Rough figures, taken from calculations and perturbed at random.

Approximate r²SCAN puts the pairing energy for (N_O–Nb_Sn)⁺¹ from N_O⁰ + Nb_Sn⁺¹ (energy released on pairing) for N on O's site next to Nb on Sn's site in rutile SnO2 (P42/mnm) at about -0.45 eV.
Approximate HSE06 predicts the pairing energy for E_F at midgap (energy released on pairing) for Ge_Ga-Ti_Ga in beta-Ga₂O₃ (C2/m, No. 12) to be about 0.06 eV.
Approximate HSE06 | Sn on Hf's site next to interstitial F in monoclinic HfO2 (P21/c) (remark: Sn_Hf–F_i can rearrange into a lower defect; F_i can rearrange into a lower defect) | pairing energy for E_F at midgap (energy released on pairing) | about 0.78 eV
The entry for F_O-v_Sr in tetragonal SrTiO₃ (I4/mcm, No. 140) (remark: sensitive to the host's soft mode; the perfect host can distort, which the reference lacks) records the approximate r²SCAN pairing energy for (F_O–v_Sr)⁻¹ from F_O⁺¹ + v_Sr⁻² (energy released on pairing) as 0.2 eV.
Estimated pairing energy for Fermi level at the host's own trapped hole's level (energy released on pairing) for Sr_Zr-Hᵢ in monoclinic ZrO₂ (remark: the host may rearrange around Sr_Zr–H_i(+2); a lower state of Sr_Zr–H_i(+2) may be missing; the host may rearrange around Sr_Zr(+2)) (approximate HSE06): about 0.4 eV.
Estimated pairing energy for (C_S–Nb_W)⁻¹ from C_S⁰ + Nb_W⁻¹ (energy released on pairing) for C on S's site next to Nb on W's site in 2H-WS2 (P63/mmc) (approximate HSE06): about -0.4 eV.
